Surrogate-model predictions

Formula	Space group	Case	Method	Result
ZnO (zinc oxide)	-	Cd(Zn)–P(O) pair	surrogate HSE06 hybrid DFT	pair binding energy (positive means attraction) for neutral pair from neutral constituents 0.28 eV
hexagonal La2O3	No. 164	Ti(La)–Li(i) pair	ML-predicted HSE06 hybrid DFT	pair binding energy (positive means attraction) for neutral pair from neutral constituents 1.17 eV
C	Fd-3m	P on C's site next to Se on C's site	surrogate HSE06 hybrid DFT	pair binding energy (positive means attraction) for P(C)⁺ + Se(C)²⁺ ⇌ (P(C)-Se(C))³⁺ -3.41 eV
rhombohedral AlLaO3	No. 167	Ba(La)–Nb(Al) pair	estimated HSE06 hybrid DFT	pair binding energy (positive means attraction) for Ba(La)⁻ + Nb(Al)²⁺ ⇌ (Ba(La)-Nb(Al))⁺ 0.39 eV